Values estimated by a neural network for possibly hypothetical materials

[ML-r2SCAN+rVV10 shifted to the HSE06 gap] C₃H₂AgS₃O₂ (space group P2₁/c): refractive index at long wavelengths = 2.1
[ML-r2SCAN+U shifted to the HSE06 gap] O₃₈TiV₃Zn₃₁ (space group P4/mmm): refractive index at long wavelengths = 2.1